Surrogate-model predictions

| Formula | Symmetry | Case | Theory | Remark | Result |
|---|---|---|---|---|---|
| monoclinic ordered Hf0.5Zr0.5O2 | Pc, no. 7 | Ag–La defect pair (AgHf–LaZr), alloy with ordered site occupancy | estimated HSE06 | shallow levels aren't counted | trap depth E_c − E_t (-3/-4) 3.62 eV |
| beta-Si3N4 | P63/m | Mg on Si's site next to Zr on Si's site | ML-predicted HSE06 | shallow levels aren't counted | trap depth E_c − E_t (+1/0) 5.62 eV |
| cubic BN (boron nitride) | F-43m, no. 216 | Ca–Mg defect pair (CaB–MgB) | surrogate HSE06 | shallow levels aren't counted | trap depth E_c − E_t (+2/+1) 5.77 eV |
| wurtzite gallium nitride | P6_3mc, no. 186 | C–Ga defect pair (CGa–GaN) | estimated HSE06 | shallow levels aren't counted | trap depth E_c − E_t (0/-1) 0.71 eV |
| 2H-WSe2 | P63/mmc | C on W's site next to Fe on W's site | ML-estimated HSE06 | shallow levels aren't counted | trap depth E_c − E_t (-1/-2) 0.32 eV |
| α-alumina | - | Be–Y defect pair (BeAl–YAl) | ML-estimated HSE06 | shallow levels aren't counted | trap depth E_c − E_t (+2/+1) 7.78 eV |
| 4H-silicon carbide | P6_3mc, no. 186 | N–H defect pair (N(Si)–H(i)) | estimated HSE06 | shallow levels aren't counted | trap depth E_c − E_t (+2/+1) 2.13 eV |
| zinc-blende gallium phosphide | F-43m, no. 216 | Li–O defect pair (LiGa–OP) | ML-HSE06 | shallow levels aren't counted | trap depth E_c − E_t (0/-1) 2.04 eV |
| wurtzite aluminum nitride | P6_3mc, no. 186 | S–Al defect pair (S(N)–Al(i)) | ML-HSE06 | shallow levels aren't counted | trap depth E_c − E_t (+1/0) 1.22 eV |
| sinoite (disilicon dinitride oxide) | - | C–Zn defect pair (CN–ZnSi) | ML-HSE06 | shallow levels aren't counted | trap depth E_c − E_t (+1/0) 5.78 eV |
| β-Ga2O3 | C2/m | F on O's site next to Se on O's site | ML-estimated HSE06 | shallow levels aren't counted | trap depth E_c − E_t (+5/+3) 3.74 eV |
| sphalerite zinc telluride | - | I–Cr defect pair (I(Te)–Cr(i)) | ML-estimated HSE06 | shallow levels aren't counted | trap depth E_c − E_t (+2/+1) 1.75 eV |
| molybdenite (molybdenum disulfide) | P6_3/mmc, no. 194 | La–Y defect pair (LaMo–YMo) | estimated HSE06 | shallow levels aren't counted | trap depth E_c − E_t (0/-1) 1.05 eV |
| silicon-I | - | N–Li defect pair (N(Si)–Li(i)) | estimated HSE06 | shallow levels aren't counted | trap depth E_c − E_t (+1/0) 1.13 eV |
| hexagonal lanthanum oxide | - | Ga–Cr defect pair (Ga(O)–Cr(i)) | ML-predicted HSE06 | shallow levels aren't counted | trap depth E_c − E_t (+5/+3) 3 eV |
| rutile TiO2 | P42/mnm | W on Ti's site next to interstitial H | ML-estimated HSE06 | shallow levels aren't counted | trap depth E_c − E_t (+2/+1) 0.39 eV |
| rutile GeO2 | P42/mnm | Be on Ge's site next to a vacancy of Ge | ML-predicted HSE06 | shallow levels aren't counted | trap depth E_c − E_t (+1/0) 3.46 eV |